Surrogate-model predictions

Sn(110) grown on Ga₄GeO₈(201̄) by ML-estimated r2SCAN+rVV10 (remark: this method failed a lab check: work of separation) => work of separation 0.63 J/m²
Fd-3m MgCu2(111) on Pm-3m FeNi3(111) by ML-estimated r2SCAN+rVV10 => work of separation 3.79 J/m²
LaZn₅(112̄1) grown on TaSi₂(101̄1) by ML-estimated r2SCAN+rVV10 => work of separation 2.64 J/m²
SrSn₂As₂(0001) grown on AuSn(101̄0) by ML-estimated r2SCAN+rVV10 => work of separation 0.71 J/m²
Rh₂S₃(100) grown on ZnGa₂O₄(100) by ML-estimated r2SCAN+rVV10 => work of separation 1.44 J/m²
Cm InGa3N4(010) [wurtzite (11-20)] on F-43m GaP(100) by ML-estimated r2SCAN+rVV10 => work of separation 1.8 J/m²
W₅Si₃(101) grown on Zr(0001) by ML-estimated r2SCAN+rVV10 => work of separation 4.35 J/m²
ZrGe₂(010) grown on TiSi(110) by ML-estimated r2SCAN+rVV10 => work of separation 2.44 J/m²
La₂O₂S(011̄1) grown on Mg₂Sn(110) by ML-estimated r2SCAN+rVV10 => work of separation 0.78 J/m²
P-62m TaN(11-20) on P42/mnm CrO2(100) by ML-estimated r2SCAN+rVV10 => work of separation 2.25 J/m²
CoSn₂(110) grown on TiIr₃(100) by ML-estimated r2SCAN+rVV10 => work of separation 3.43 J/m²
SrMg₂N₂(0001) grown on YNiSb(110) by ML-estimated r2SCAN+rVV10 => work of separation 1.41 J/m²